# ML estimates (not first-principles results)

tetragonal Sr8Mn3Pd4Pt2Au2 (P4/mmm)
functional: ML-r2SCAN
Poisson ratio: 0.309

trigonal Sr2CaSn6Pd6 (P31m)
functional: ML-r2SCAN
Poisson ratio: 0.347

Y2Mg3Co (Fmmm)
functional: ML-r2SCAN
Poisson ratio: 0.290

trigonal Zn6CN2 (P-31m)
functional: ML-r2SCAN
Poisson ratio: 0.330

orthorhombic SiNbO4 (Cmmm)
functional: ML-r2SCAN
Poisson ratio: 0.281

tetragonal VTa3Mo2 (P4/mmm)
functional: ML-r2SCAN
Poisson ratio: 0.353

MgGaON (Pca21)
functional: ML-r2SCAN
Poisson ratio: 0.292

orthorhombic Y6Hf11Si2Pd2 (Cmme)
functional: ML-r2SCAN
Poisson ratio: 0.291

NaBiGe2S6 (C2/c)
functional: ML-r2SCAN
Poisson ratio: 0.301

tetragonal La15Hf6Bi4B3Te16 (I4)
functional: ML-r2SCAN+rVV10
Poisson ratio: 0.264

rhombohedral VMo4Se10 (R3m)
functional: ML-r2SCAN+rVV10
Poisson ratio: 0.239

MgGa5 (Cm)
functional: ML-r2SCAN
Poisson ratio: 0.395

Pt6Al8Si (R-3)
functional: ML-r2SCAN
Poisson ratio: 0.303

cubic Sr2ScBiO6 (Fm-3m)
functional: ML-r2SCAN
Poisson ratio: 0.262

tetragonal CsV2OS2 (P4/mmm)
functional: ML-r2SCAN
Poisson ratio: 0.225

Ca5Zn2GaCu2Au2 (C2)
functional: ML-r2SCAN
Poisson ratio: 0.323

monoclinic Sc2Ru12As7 (P21)
functional: ML-r2SCAN
Poisson ratio: 0.331

triclinic KFeAs2Se7 (P-1)
functional: ML-r2SCAN+U
Poisson ratio: 0.297

orthorhombic Co4SnIr13 (Pbca)
functional: ML-r2SCAN
Poisson ratio: 0.274

triclinic Ac3(BO3)S3 (P-1)
functional: ML-r2SCAN
Poisson ratio: 0.293

La2IrPd3Ge4 (P-4m2)
functional: ML-r2SCAN
Poisson ratio: 0.367

rhombohedral ordered Mg0.5Zn0.5S (R3m)
functional: ML-r2SCAN
Poisson ratio: 0.327

tetragonal Hf3Ni4Sn4 (I-42m)
functional: ML-r2SCAN
Poisson ratio: 0.264

tetragonal Sc5Ga2Co13 (P-42m)
functional: ML-r2SCAN
Poisson ratio: 0.336

orthorhombic Ti4FeRu (Amm2)
functional: ML-r2SCAN
Poisson ratio: 0.269

tetragonal MgHfN (P4/nmm)
functional: ML-r2SCAN
Poisson ratio: 0.219

CaSc3Si8 (P-4m2)
functional: ML-r2SCAN
Poisson ratio: 0.241

LaVOF4 (Pca21)
functional: ML-r2SCAN+U
Poisson ratio: 0.322

monoclinic La3O4As2 (C2/m)
functional: ML-r2SCAN
Poisson ratio: 0.311

hexagonal ScPd2Co3 (P6/mmm)
functional: ML-r2SCAN
Poisson ratio: 0.341

tetragonal LaZr2Pd3 (P4/mmm)
functional: ML-r2SCAN
Poisson ratio: 0.379

triclinic C12H40As2Mn3N8O8 (P-1)
functional: ML-r2SCAN+rVV10
Poisson ratio: 0.307